ZnGaAu2La (P4/nmm); ML-r²SCAN; imaginary dielectric function ε_2 (interband only) at 5 eV 7.84
V2Co3Ni3 (Pmmm); ML-r²SCAN; imaginary dielectric function ε_2 (interband only) at 5 eV 6.24
Al5PdSc3 (P-62m); ML-r²SCAN; imaginary dielectric function ε_2 (interband only) at 5 eV 10.0
PdSc7Mg35Y5Ce16 (P3m1); ML-r²SCAN; imaginary dielectric function ε_2 (interband only) at 5 eV 4.60
Sn2PtNi (P21/m); ML-r²SCAN; imaginary dielectric function ε_2 (interband only) at 5 eV 8.7
MgSc3NiPt (I4mm); ML-r²SCAN; imaginary dielectric function ε_2 (interband only) at 5 eV 9.0
Pd2ZnSc5 (Pbam); ML-r²SCAN; imaginary dielectric function ε_2 (interband only) at 5 eV 7.51
Sn5Ni2Zr4 (P2/m); ML-r²SCAN; imaginary dielectric function ε_2 (interband only) at 5 eV 11.4
NiZr6S2 (P-62m); ML-r2SCAN+rVV10; imaginary dielectric function ε_2 (interband only) at 5 eV 9.2
Cu9Zn3Y2 (C222); ML-r²SCAN; imaginary dielectric function ε_2 (interband only) at 5 eV 6.30
RhSc2P (P6/mmm); ML-r²SCAN; imaginary dielectric function ε_2 (interband only) at 5 eV 9.2
Y3Mg2Sn2Pd3 (P-43n); ML-r²SCAN; imaginary dielectric function ε_2 (interband only) at 5 eV 7.42
Al4CuIr3 (Pbca); ML-r²SCAN; imaginary dielectric function ε_2 (interband only) at 5 eV 8.23
Fe10In16Zn2Al3Ca24 (P4/mmm); ML-r²SCAN; imaginary dielectric function ε_2 (interband only) at 5 eV 4.39
ZnPtIr2Lu4 (R-3m); ML-r²SCAN; imaginary dielectric function ε_2 (interband only) at 5 eV 11.0
TiMnCa (Pmma); ML-r2SCAN+rVV10; imaginary dielectric function ε_2 (interband only) at 5 eV 4.62
Al3PdCa3Si2 (P-62m); ML-r²SCAN; imaginary dielectric function ε_2 (interband only) at 5 eV 6.38
Pt2La2Y (P4/mbm); ML-r²SCAN; imaginary dielectric function ε_2 (interband only) at 5 eV 8.28
Au2Pd2V (I4/mmm); ML-r²SCAN; imaginary dielectric function ε_2 (interband only) at 5 eV 5.74
AlSbTe2 (R-3m); ML-r2SCAN+rVV10; imaginary dielectric function ε_2 (interband only) at 5 eV 3.90
Zn6TiRh (Amm2); ML-r²SCAN; imaginary dielectric function ε_2 (interband only) at 5 eV 10.0
Pt2FeScLa2 (Ibam); ML-r²SCAN; imaginary dielectric function ε_2 (interband only) at 5 eV 8.9
InSrGe (P3m1); ML-r²SCAN; imaginary dielectric function ε_2 (interband only) at 5 eV 6.29
Pd2Ga (P63/mmc); ML-r²SCAN; imaginary dielectric function ε_2 (interband only) at 5 eV 6.55
Sc4Ag3Ga2 (C2/m); ML-r²SCAN; imaginary dielectric function ε_2 (interband only) at 5 eV 8.19
Cs15Al4 (I-43d); ML-r²SCAN; imaginary dielectric function ε_2 (interband only) at 5 eV 1.05
YLaPd (P4/nmm); ML-r²SCAN; imaginary dielectric function ε_2 (interband only) at 5 eV 6.94
SnTi3O2 (Immm); ML-r²SCAN; imaginary dielectric function ε_2 (interband only) at 5 eV 7.14
Fe2ZnMn6As3 (Pm); ML-r²SCAN; imaginary dielectric function ε_2 (interband only) at 5 eV 9.3
Al4RuScGe2 (P4/mmm); ML-r²SCAN; imaginary dielectric function ε_2 (interband only) at 5 eV 11.6
ordered Ag2Ga0.5In0.5 (Cmcm); ML-r²SCAN; imaginary dielectric function ε_2 (interband only) at 5 eV 3.33
AuSn2Sc5N (Cmcm); ML-r²SCAN; imaginary dielectric function ε_2 (interband only) at 5 eV 8.7